Estimates, from a fitted model

Columns: ML-estimated band gap [electronvolts]; ML-estimated fusion temperature [K]; ML-estimated coefficient of thermal conductivity [W/(m K)]; ML-estimated formation enthalpy [eV/atom]
LiNbY0.0056Bi0.002O3, 3.84 1514 4.27 -2.79
Cs2Mo2CaO8 [C2/m], 4.31 1309 1.35 -2.43
AsF3, 6.23 299 1.29 -2.19
Zn1.685In1.768Ga0.442S5, 2.84 1287 2.56 -0.83
La0.8Pr0.2Br3, 5.09 1008 0.64 -2.33
B6BrNa3O10, 6.13 1123 2.52 -2.57
Ca3.57Tm0.43Bi3, 0.40 1581 0.89 -0.98
Dy6MoO12, 2.97 2218 2.07 -3.54